Formula, Space group, Method, Result
Ga2Al2Mn2TeSeS6, "C2, No. 5", ML-r2SCAN and HSE06, electronic permittivity 5.3
strontium molybdenum oxide (Sr3MoO6), "P21/c, No. 14", ML-HSE06, electronic permittivity 4.0
zirconium iridium arsenide (ZrIrAs), "F-43m, No. 216", ML-r2SCAN, electronic permittivity 17
tungsten vanadium selenide (WV3Se6), "P31m, No. 157", "ML-HSE06, on the structure from r2SCAN", electronic permittivity 14
potassium yttrium chromium fluoride (KYCrF6), "C2, No. 5", ML-HSE06, electronic permittivity 2.0
ferric orthophosphate, "Pbca, No. 61", ML-HSE06, electronic permittivity 3.0
zinc calcium cobalt nitride (ZnCaCoN2), "C2/m, No. 12", ML-r2SCAN and HSE06, electronic permittivity 7.3
copper palladium oxide (Cu2PdO2), "P2/m, No. 10", ML-HSE06, electronic permittivity 7.5
BeB2S4, "Cmc21, No. 36", ML-HSE06, electronic permittivity 5.8
TaHfAg3Ge3O12, "Cc, No. 9", ML-HSE06, electronic permittivity 3.8
ErPO4, I41/a, ML-r2SCAN, electronic permittivity 3.4
Ga2ZrO5, P2/c, ML-r2SCAN, electronic permittivity 4.1
lanthanum iron oxide, "Pm-3m, No. 221", ML-r2SCAN, electronic permittivity 6.4
Rb2Al2As2O7, Imm2, ML-HSE06, electronic permittivity 2.6
InNbCa3BaO10, "R3, No. 146", ML-HSE06, electronic permittivity 3.6
Ti3NiZnMgO9, "P3, No. 143", ML-HSE06, electronic permittivity 4.6
BaS2P2O8, "P1, No. 1", ML-r2SCAN+U and HSE06, electronic permittivity 2.6
GaAlSe3, C2/m, ML-r2SCAN, electronic permittivity 6.3
Y2CaSe2S2, "P2/m, No. 10", ML-r2SCAN, electronic permittivity by r2SCAN 5.5
Mo3SnCuTa2O17, "C2, No. 5", ML-r2SCAN, electronic permittivity by r2SCAN 4.5
Li2BO4H4Cl, "P4/nmm, No. 129", ML-HSE06, electronic permittivity 2.3
cesium strontium iron oxide (CsSr3Fe5O11), "P21, No. 4", ML-HSE06, electronic permittivity 3.6
Ag3Tl5UFr6P3S17, "P-1, No. 2", ML-HSE06, electronic permittivity 4.8
Li6C3Cl2, Cmmm, ML-r2SCAN, electronic permittivity by r2SCAN 3.5
Sm3NaGeS7, "P63, No. 173", ML-HSE06, electronic permittivity 6.2
magnesium sodium phosphide (MgNaP), "F-43m, No. 216", ML-r2SCAN, electronic permittivity 5.9
Ta3Ni5Ge3Bi2O24, "P1, No. 1", ML-HSE06, electronic permittivity 5.6
magnesium hafnium tin nitride (MgHf2SnN4), "Pmn21, No. 31", ML-r2SCAN, electronic permittivity by r2SCAN 7.7
NaYOTe, "Aem2, No. 39", ML-HSE06, electronic permittivity 5.2
TlScS2O8, "P-3m1, No. 164", ML-HSE06, electronic permittivity 2.7
AgInCr4Se8, F-43m, ML-HSE06, electronic permittivity 10
TaTlOBr4, "C2, No. 5", "ML-HSE06, on the structure from r2SCAN+U", electronic permittivity in HSE06 4.6